ML-r2SCAN+rVV10 predicts that a-Nb-W-Ti-O (cation ratio Nb:W:Ti = 84:12:4) (remark: a learned potential made the glass) has an energy of formation from the elements of -2.8 eV atom⁻¹.

ML-r2SCAN+rVV10 gives amorphous zinc germanium silicon aluminum oxide (Zn₀.₅₈Ge₀.₃₄Si₀.₀₅Al₀.₀₃O₁.₄₀₅) (remark: a learned potential made the glass) an energy of formation from the elements of -1.8 eV atom⁻¹.

ML-r2SCAN+rVV10 gives amorphous Nb24Te67As9 (remark: a learned potential made the glass) an energy of formation from the elements of -0.2 eV atom⁻¹.

ML-r2SCAN+rVV10 predicts that amorphous Al71Sr19Si10 oxide (remark: a learned potential made the glass) has an energy of formation from the elements of -3.2 eV atom⁻¹.